Surrogate-model predictions

formula & method & remark & work of separation [J/m²] \\
\hline
CrO2(110) [P42/mnm]/CdSiAs2(101) [I-42d] interface & surrogate r²SCAN+rVV10 & this method failed a lab check: work of separation & 0.89 \\
NaAlF4(010) [Cmcm]/Bi4Si3O12(110) [I-43d] interface & surrogate r²SCAN+rVV10 & - & 0.5 \\
HfIr3(100) [Pm-3m]/YSe(100) [Fm-3m] interface & surrogate r²SCAN+rVV10 & - & 3.54 \\
MgPd(110) [Pm-3m]/BaSi2O5(100) [Pnma] interface & surrogate r²SCAN+rVV10 & this method failed a lab check: work of separation & 0.72 \\
SrMg(110) [Pm-3m]/OsP2(001) [Pnnm] interface & surrogate r²SCAN+rVV10 & this method failed a lab check: work of separation & 2.53 \\
Ag2BaGeS4(110) [I-42m]/TaON(100) [P21/c] interface & surrogate r²SCAN+rVV10 & - & 0.69 \\
PtF4(010) [Fdd2]/HgCdTe2(001) [P-4m2] [zincblende (100)] interface & surrogate r²SCAN+rVV10 & - & 0.51 \\
NdB6(111) [Pm-3m]/CaPtF6(01-12) [R-3] interface & surrogate r²SCAN+rVV10 & this method failed a lab check: work of separation & 1.82 \\
P4/mbm Hf3Si2(110) on Fm-3m Rh(111) & surrogate r²SCAN+rVV10 & - & 5.45 \\
HfGeTe4(010) [Cmc21]/ZrOS(110) [P213] interface & surrogate r²SCAN+rVV10 & - & 0.32 \\
TiB(001) [Pnma]/ScPt(110) [Pm-3m] interface & surrogate r²SCAN+rVV10 & - & 3.27 \\
Pt3Ge(112) [I4/mcm]/LaGaO3(001) [Pnma] interface & surrogate r²SCAN+rVV10 & this method failed a lab check: work of separation & 1.43 \\
Pb(001)/MoSi2(101) (molybdenum disilicide structure) interface & surrogate r²SCAN+rVV10 & this method has passed no lab check, and failed one on pairs that react & 1.43 \\
YGe(001) [Cmcm]/SnO2(100) [P42/mnm] interface & surrogate r²SCAN+rVV10 & this method failed a lab check: work of separation & 2.02 \\
P63/mmc La(0001) on P42/mnm MoO2(101) & surrogate r²SCAN+rVV10 & - & 3.12 \\
Pr(0001) [P63/mmc]/TiSi2(001) [Fddd] interface & surrogate r²SCAN+rVV10 & - & 2.75 \\